Surrogate-model predictions for materials that may not exist (not first-principles results):

* monoclinic Cu₄In₄Y₂O₁₃ [No. 4]: ML-r2SCAN+U energy offset ΔE to the next same-spin valence band 0.001 eV
* rhombohedral CaYNi₂O₆ [No. 148]: ML-r2SCAN energy offset ΔE to the next same-spin valence band 0.072 eV